## YMnIr4 (I-4m2), (116) surface
ML-r2SCAN results
γ_surf: 2.2 J m⁻²

## Zr7Mn9Ge4SeS28 (P1)
ML-HSE06 results
predicted Eg: 1.1 eV

## La17NdIn6O36(10-2) surface (P1, #1)
ML-r2SCAN results
γ_surf: 1.0 J m⁻²

## ReC2O2Cl2 (R-3, #148)
ML-r2SCAN+rVV10 results
mh: 19 m0